crystal; space group; theory; remark; spin polarization P at the Fermi energy [%]
Cu5PdSb3; Pmmn; ML-DFT (r2SCAN); -; 1
Ru2Sn11Sc15Ca2; P6_3/mcm; ML-DFT (r2SCAN); -; 8
CuPu2Pr8BaAs4N6; Cmm2; ML-DFT (r2SCAN); 4f moments left out; 62
Ru3NiSr4O12; Im-3m; ML-DFT (r2SCAN); -; -64